Rough figures, taken from calculations and perturbed at random

## monoclinic HfO2, one S atom in place of a host O atom adjacent to interstitial N
approximate HSE06 results
remark: S_O–N_i(+5) can rearrange into a lower defect; S_O–N_i(+5) may not be converged; S_O–N_i can rearrange into a lower defect; N_i can rearrange into a lower defect; a level of S_O–N_i may be missing
binding energy (attraction positive) for S_O(+2) + N_i(+3) → S_O–N_i(+5): 0.58 eV